| formula | space group | system | theory | close anti-site pair energy [eV] |
|---|---|---|---|---|
| RhSn₂P₃ | Imm2 | Rh/Sn site exchange, charge: 0 | ML-r²SCAN | 2.4 |
| InAl₃O₆ | P1̄ | Al/In site exchange, charge: 0 | ML-r²SCAN | 0.1 |
| InSe | P6₃mc | In/Se site exchange, charge: 0 | ML-r²SCAN+rVV10 | 4.1 |
| Ti₄Al₁₁ | P1̄ | Al/Ti site exchange, charge: 0 | ML-r²SCAN | 1.5 |
| CaRu₃ | Pm3̄m | Ca/Ru site exchange, charge: 0 | ML-r²SCAN | 1.7 |
| SrZnGa2S5 | Pna21 | Ga and Zn on each other's sites, charge: 0 | ML-r²SCAN | 0.6 |
| Ba₂PbTiO₆ | P6₃/mmc | Pb/Ba site exchange, charge: 0 | ML-r²SCAN | 3.0 |
| AgBaGa₂O₄ | P6̄m2 | Ag/Ba site exchange, charge: 0 | ML-r²SCAN | 2.2 |
| Li₅ZnN₄ | P4/m | Li/Zn site exchange, charge: 0 | ML-r²SCAN | 0.5 |
| MgBeSe₂ | P4̄m2 | Be/Mg site exchange, charge: 0 | ML-r²SCAN+rVV10 | -0.2 |
| La₂CoIr₄P₃ | P4̄m2 | La/Ir site exchange, charge: 0 | ML-r²SCAN | 5.3 |
| Ca₄LaO(PO₄)₃ | P2₁/m | La/Ca site exchange, charge: 0 | ML-r²SCAN | 0.2 |
| Y3NbO7 | P-1 | Y and Nb on each other's sites, charge: 0 | ML-r²SCAN | 1.0 |
| SrAu | Fdd2 | Au/Sr site exchange, charge: 0 | ML-r²SCAN | 3.1 |
| Ba₂AsF | R3̄m | F/As site exchange, charge: 0 | ML-r²SCAN | 1.8 |
| Sb₁₆Te₂₁S₃ | P1̄ | S/Te site exchange, charge: 0 | ML-r²SCAN+rVV10 | -0.1 |